Machine-learning estimates for real and hypothetical materials

Ca₇MnN₆ (Pbcn, #60); ML-r²SCAN shifted to the HSE06 gap; ideal solar cell efficiency for a 0.5 μm thick absorber with direct absorption only 26.6 %
MgBe₂WO₆ (R3, #146); ML-r²SCAN; vibrational Helmholtz energy A_vib at 200 K 82.5 meV atom⁻¹
ordered LaSn₀.₅Si₀.₅ (P-6m2, #187); ML-r²SCAN; product of resistivity and electron mean free path along the least favourable axis 63 ×10⁻¹⁶ Ω m²
SrTiAg (P4/nmm, #129); ML-r²SCAN; universal anisotropy index (5G_V/GR + KV/KR − 6) 0.76
AgScSe₂ (0001)/cubic ZnS (110); ML-r²SCAN+rVV10; shortest film–substrate distance 2.46 Å
LaY₂PbC (P4/mmm, #123); ML-r²SCAN; best-axis ρλ 20.8 ×10⁻¹⁶ Ω m²
K₃Si(PO₃)F₆ (P6₃/mmc, #194); ML-r²SCAN; energy separation ΔE to the next valence band 0.002 eV
Mg₂In₃Ga₄ (P-1, #2); ML-r²SCAN; electronic density of states at the Fermi level N(EF) 0.351 per eV per atom
U₃GaBr₃ (Pm-3m, #221); ML-r²SCAN+rVV10; universal anisotropy index (5G_V/GR + KV/KR − 6) 2.23
Pr₂Ni₂RhO₈ (P-1, #2); ML-r²SCAN+U; product of resistivity and electron mean free path along the least favourable axis 230 ×10⁻¹⁶ Ω m²
Mg₂₀Sc₈Zn₂Ga₆Ag₃ (I23, #197); ML-r²SCAN; imaginary part of the dielectric constant due to interband transitions at 0.5 eV 86
KLi16Ag3Br20 (P3m1); ML-r²SCAN; ab-plane hole mass 1.41 m_0
MnRhSi₂ (P4/mmm, #123); ML-r²SCAN; absorption cross section per particle volume (C_abs/V) for a small sphere immersed in water, 700 to 1350 nm 5.89 μm²/μm³
Ca₂₁Al₉Zn₄Ag₂ (C2/m, #12); ML-r²SCAN; absorption cross section per particle volume (C_abs/V) for a small sphere immersed in water, 400 to 700 nm 30.4 μm²/μm³
Bi₃ScSn₂Se₈ (C2/c, #15), 300 K; ML-r²SCAN+rVV10; phonon frequency at which cumulative κ_lat reaches 90% of the total 90 cm-1
Co₈AgHRh₈ (P3, #143); ML-r²SCAN; real part of the dielectric function at 633 nm -12.1